About these data: all values are estimated by a machine-learned model of the named method and are neither calculated nor measured. Some random noise has been added.

At the ML-estimated HSE06 level, the binding energy of the complex (neutral defects, positive if bound) for a defect pair of a substitutional ruthenium atom and nickel at an interstitial site (Ru_Ge–Niᵢ) in diamond-cubic germanium is 1.36 eV.
For an O-site vacancy next to a Cu interstitial defect (V_{O}–Cu_{i}) in ceria (CeO2) (Fm-3m), the ML-estimated HSE06 Eb (neutral defects, positive means attraction) is 1.3 eV.
Turning to Ti at an interstitial site held at a vacancy decorated with one B on adjacent substitutional sites in silicon, the ML-estimated HSE06 interstitial binding energy (relative to the existing neutral cluster and a distant neutral interstitial, positive if bound) amounts to about 3.7 eV.
If you need the interfacial work of separation (both surfaces relaxed, impurity retained by the one that binds it more strongly) for the tin(100)/β-gallia-type gallium oxide (100) boundary decorated with Cl at an areal density of 10.6 nm^-2 (remark: this method failed a lab check: a work of adhesion's change between two substrates), ML-estimated r2SCAN+rVV10 gives about 0.44 J m⁻².
For the binding energy (positive if they attract) (between neutral defects) of nitrogen-site silicon next to a molybdenum interstitial defect (Si$_{N}$–Mo$_{i}$) in AlN, ML-estimated HSE06 yields 5.9 eV.
The ML-estimated HSE06 stepwise interstitial binding energy for a single B interstitial added to a vacancy with three Ga on neighbouring lattice sites in Ge (remark: all defects neutral) is 4.9 eV.
[ML-estimated r2SCAN] The interface segregation energy (referenced to the dopant inside the semiconductor, negative if the best interface site attracts it) for a single S atom replacing Si at an interface site in the rhodium dioxide/silicon(110) stack (remark: an idealized interface) is -3.5 eV.
The ML-estimated HSE06 result for the pairing energy (neutral pair from neutral constituents, positive = bound) of Zr replacing Ge paired with vanadium replacing Si in zincblende Si₀.₅Ge₀.₅ (F4̄3m, alloy in an ordered configuration) is 2.2 eV.
For reference, the ML-estimated HSE06 complex binding energy (neutral defects, positive = bound) for silver at an interstitial site next to substitutional vanadium in Si-I is 1.4 eV.
Entry for the complex formed by hydrogen substituting for silicon and an interstitial oxygen atom in zinc-blende Si0.5Ge0.5 (ordered alloy structure): ML-estimated HSE06 association energy (neutral defects, positive if bound) = about 1.66 eV.
If ML-estimated r2SCAN is used for interstitial Sc at the interface between tungsten and silicon(110) (remark: an idealized interface), the resulting segregation energy (negative when the best interface site is more stable than a site inside the semiconductor) is about -2.7 eV.
Q: What is the ML-estimated r2SCAN dopant segregation energy for the S_i defect at an interface site in the magnesium (hcp)/silicon(111) stack (remark: an idealized interface)? A: about -5.04 eV.
According to ML-estimated r2SCAN, the interfacial segregation energy (energy at the preferred interface site, taking the semiconductor interior as zero) for an interface between amorphous scandium tantalate and silicon(100) containing the Sn-on-Si substitution (remark: an idealized interface; a learned potential made the glass) equals 0.0 eV.
Method: ML-estimated HSE06; property: interstitial trapping energy; structure: an extra S atom between lattice sites bound to the dopant-decorated vacancy Sn2V in germanium (remark: all defects neutral); value: about 3.0 eV.
The ML-estimated HSE06 result for the binding energy E$_b$ for neutral pair from neutral constituents (energy cost of separating the pair) of bismuth substituting for phosphorus neighboring the sodium interstitial in zinc-blende indium(III) phosphide (F-43m) is 0.74 eV.
Evaluating the impurity-modified work of separation for copper(111) on Ta-terminated ditantalum nitride (0001) with an amount of Mn equivalent to 1/3 ML where the two meet (remark: not checked against measurements) with ML-estimated r2SCAN gives 3.0 J m⁻².
The ML-estimated r2SCAN functional places the work of adhesion (energy per area to part the interface into relaxed surfaces, leaving the impurity where the energy is lower) for the tungsten(110)/Sr-terminated SrVO3(001) interface with 10.3 atoms/nm² of N (remark: not checked against measurements) at 1.2 J m⁻².
Evaluating the interface segregation energy for Pt at an interstitial site at the boundary between silicon(110) and a film of titanium monoboride (relaxed from COD 9008946) (remark: an idealized interface) with ML-estimated r2SCAN gives -1.86 eV.
